Estimates, from a fitted model

compound | ML-estimated shear modulus [GPa]
LaHICl3 | 9.2
Co23Te6 | 44.3
Nb5Si4 | 118
La2Y | 16.2
MnTi | 61
VSnAu2 | 26.0
Ti3Si0.77Ge0.23C2 | 138
Ti0.75Hf0.25B1.97 | 257
cubic Al0.7Ga0.3Sb (F-43m, cubic) | 31.5
CaMn3Cr3Ni3Pt5 | 73
MgSnAs2 | 23.6
Ti3Si0.33Ge0.67C2 | 133
YbTi11 | 42.3
Si3Al2Zn3O12 | 88
Pd(PF6)2 | 9.7
CSiTi2 | 122
V0.23S0.77 | 15.6
Na3TaCoF10 | 23.9
tetragonal RuAsV2O8 (P4_2/mnm, tetragonal) | 86
Ti2In0.22Sn0.78C | 93
TmSn2Sr | 28.5
Lu3In | 30.9
FeCoF4 | 35.3
TaNbBi2S8 | 24.2